| Compound | Symmetry | System | Theory | Energy to exchange two nearby atoms [eV] |
|---|---|---|---|---|
| ScMn$_6$In$_6$ | P6/mmm, hexagonal | Sc–In antisite pair, charge: 0 | ML-r2SCAN | 0.8 |
| Mg$_2$AuBi | P4/mmm, tetragonal | Au–Mg antisite pair, charge: 0 | ML-r2SCAN | 0.7 |